{"compound": "VAlRh4 intermetallic", "space_group": "P6/mmm", "method": "ML-r2SCAN", "interband ε2 at 1.5 eV": 50.1}
{"compound": "YZrSe4 (yttrium zirconium selenide)", "space_group": "P2/m", "method": "ML-r2SCAN+rVV10", "interband ε2 at 1.5 eV": 4.04}
{"compound": "NiRuRhPt intermetallic", "space_group": "P4mm", "method": "ML-r2SCAN", "interband ε2 at 1.5 eV": 53.5}
{"compound": "AuPdSn4 intermetallic", "space_group": "P21/m", "method": "ML-r2SCAN", "interband ε2 at 1.5 eV": 36.2}
{"compound": "Ba2RuGaC (barium ruthenium gallium carbide)", "space_group": "P4/mmm", "method": "ML-r2SCAN", "interband ε2 at 1.5 eV": 16.6}
{"compound": "ScCo12B6 (scandium cobalt boride)", "space_group": "R-3m", "method": "ML-r2SCAN", "interband ε2 at 1.5 eV": 29.7}
{"compound": "La3Pt2Si3 (lanthanum platinum silicide)", "space_group": "Cmcm", "method": "ML-r2SCAN", "interband ε2 at 1.5 eV": 18.4}
{"compound": "O6As5", "space_group": "C2/m", "method": "ML-r2SCAN", "interband ε2 at 1.5 eV": 1.51}
{"compound": "SrIrGa intermetallic", "space_group": "Pnma", "method": "ML-r2SCAN", "interband ε2 at 1.5 eV": 21.7}
{"compound": "SrMgFe4Al2 intermetallic", "space_group": "P3m1", "method": "ML-r2SCAN", "interband ε2 at 1.5 eV": 16.9}
{"compound": "Nb5Mg3 intermetallic", "space_group": "I4/mcm", "method": "ML-r2SCAN", "interband ε2 at 1.5 eV": 30.7}
{"compound": "CaRuCo4P4", "space_group": "P-3m1", "method": "ML-r2SCAN", "interband ε2 at 1.5 eV": 19.6}
{"compound": "La2Rh5B4 (lanthanum rhodium boride)", "space_group": "Fmmm", "method": "ML-r2SCAN", "interband ε2 at 1.5 eV": 26.8}
{"compound": "AgCu2Sn6", "space_group": "Cm", "method": "ML-r2SCAN", "interband ε2 at 1.5 eV": 41.6}
{"compound": "Hf3Mn2Ru intermetallic", "space_group": "P4/mmm", "method": "ML-r2SCAN", "interband ε2 at 1.5 eV": 21.0}
{"compound": "Y3Sn2Ga3Si (yttrium tin gallium silicide)", "space_group": "P-62m", "method": "ML-r2SCAN", "interband ε2 at 1.5 eV": 34.4}
{"compound": "La2Pd4InSn intermetallic", "space_group": "P-3m1", "method": "ML-r2SCAN", "interband ε2 at 1.5 eV": 8.2}
{"compound": "Pt2TiSi (platinum titanium silicide)", "space_group": "Pnma", "method": "ML-r2SCAN", "interband ε2 at 1.5 eV": 25.5}
{"compound": "Au6Al2Nb2Ta6Nd2Ba3", "space_group": "R3", "method": "ML-r2SCAN", "interband ε2 at 1.5 eV": 25.5}
{"compound": "ErCoAl2", "space_group": "Cmcm", "method": "ML-r2SCAN", "interband ε2 at 1.5 eV": 21.2}
{"compound": "Ga2Cu18SiTc3", "space_group": "Pm-3", "method": "ML-r2SCAN", "interband ε2 at 1.5 eV": 35.2}
{"compound": "Mn3Zn6SiNiPd28", "space_group": "P4mm", "method": "ML-r2SCAN", "interband ε2 at 1.5 eV": 25.0}
{"compound": "CaBi3Se4 (calcium bismuth selenide)", "space_group": "Pm-3m", "method": "ML-r2SCAN+rVV10", "interband ε2 at 1.5 eV": 3.78}
{"compound": "ScCo2Al intermetallic", "space_group": "Ama2", "method": "ML-r2SCAN", "interband ε2 at 1.5 eV": 29.5}
{"compound": "RbBe5Co3B7 (rubidium beryllium cobalt boride)", "space_group": "Pbam", "method": "ML-r2SCAN", "interband ε2 at 1.5 eV": 16.8}
{"compound": "Hf3Ti6Sn2N10", "space_group": "P-3m1", "method": "ML-r2SCAN", "interband ε2 at 1.5 eV": 19.0}
{"compound": "Y8GeP3Te4", "space_group": "P4/mmm", "method": "ML-r2SCAN", "interband ε2 at 1.5 eV": 5.20}
{"compound": "CaPdZn intermetallic", "space_group": "Imm2", "method": "ML-r2SCAN", "interband ε2 at 1.5 eV": 18.3}
{"compound": "V6CoGa", "space_group": "Pm-3", "method": "ML-r2SCAN", "interband ε2 at 1.5 eV": 51.5}
{"compound": "Ti3Zn6Cu6Ni8 intermetallic", "space_group": "P-421m", "method": "ML-r2SCAN", "interband ε2 at 1.5 eV": 30.6}
{"compound": "GaCuAl intermetallic", "space_group": "C2/m", "method": "ML-r2SCAN", "interband ε2 at 1.5 eV": 25.9}
{"compound": "Mg3Mn2Co intermetallic", "space_group": "P4/mmm", "method": "ML-r2SCAN", "interband ε2 at 1.5 eV": 26.6}